Machine-learning estimates, not calculations

According to ML-r2SCAN+rVV10, a Ca2AsI (0001)/As2S3 (010) junction has a separation work of 0.16 J m-2.
According to ML-r2SCAN+rVV10, the B-terminated ScB2 (0001)/Sr (111) interface (remark: this method has passed no lab check, and failed one on pairs that react) has an ideal work of separation (W_sep) of 3.15 J m-2.
According to ML-r2SCAN+rVV10, Re(0001) on MgO(001) (rock salt structure) (remark: this method failed a lab check: a work of adhesion's change between two substrates) has an ideal work of separation (W_sep) of 0.94 J m-2.
At the ML-r2SCAN+rVV10 level, a RbLuS2 (0001)/ZnWO4 (110) junction shows a separation work of 0.62 J m-2.
At the ML-r2SCAN+rVV10 level, Pnma PtGe(101) on Pnma Pd3B(001) shows a separation work of 2.64 J m-2.
According to ML-r2SCAN+rVV10, a LaBi (100)/InPO4 (011) junction (remark: this method failed a lab check: work of separation) has a separation work of 1.21 J m-2.
According to ML-r2SCAN+rVV10, P63/mmc Pm(0001) on P-62m Pd2Si(0001) has a separation work of 3.49 J m-2.
At the ML-r2SCAN+rVV10 level, Pnma CoB(210) on P63/mmc Zr(0001) shows a separation work of 4.59 J m-2.
At the ML-r2SCAN+rVV10 level, a Ta2Si (101)/WSi2 (110) junction shows a separation work of 4.13 J m-2.
At the ML-r2SCAN+rVV10 level, a GaP (110)/RbLaO2 (0001) junction shows a separation work of 0.28 J m-2.
At the ML-r2SCAN+rVV10 level, a MgAu (111)/Ba3SnO (100) junction shows a separation work of 1.61 J m-2.
At the ML-r2SCAN+rVV10 level, a NiGe (101)/V2GaC (10-10) junction shows a separation work of 2.16 J m-2.
At the ML-r2SCAN+rVV10 level, a NiSb2 (101)/PtSn (10-11) junction shows a separation work of 1.9 J m-2.
At the ML-r2SCAN+rVV10 level, Pm-3m TmIn3(110) on Fm-3m Na2Te(110) (remark: this method failed a lab check: work of separation) shows a separation work of 0.71 J m-2.
At the ML-r2SCAN+rVV10 level, a Nb4AlC3 (0001)/LaMg2 (111) junction shows a separation work of 3.03 J m-2.
At the ML-r2SCAN+rVV10 level, a Ba2In2O5 (100)/BaZnF4 (010) junction shows a separation work of 0.79 J m-2.
At the ML-r2SCAN+rVV10 level, an InP (111)B/Li2Te (111) junction shows a separation work of 0.67 J m-2.
At the ML-r2SCAN+rVV10 level, Pm-3m HoRh(110) on C2/m In2Ge2O7(010) (remark: this method failed a lab check: work of separation) shows a separation work of 3 J m-2.
According to ML-r2SCAN+rVV10, an AlB2-type YSi2 (10-11)/ZrTe (10-11) junction has a separation work of 1.85 J m-2.
At the ML-r2SCAN+rVV10 level, a TbMg (100)/LiGa (111) junction shows a separation work of 1.79 J m-2.
At the ML-r2SCAN+rVV10 level, C2/m Ni3Sn4(100) on Fm-3m LiCl(100) (remark: this method failed a lab check: work of separation) shows a separation work of 0.61 J m-2.
According to ML-r2SCAN+rVV10, a PtSn (10-10)/Gd2BiO2 (101) junction has a separation work of 1.1 J m-2.
According to ML-r2SCAN+rVV10, a Ta (110)/K2SiF6 (110) junction (remark: this method failed a lab check: work of separation) has a separation work of 0.43 J m-2.
According to ML-r2SCAN+rVV10, a NbSi2 (0001)/CuS2 (100) junction has a separation work of 1.73 J m-2.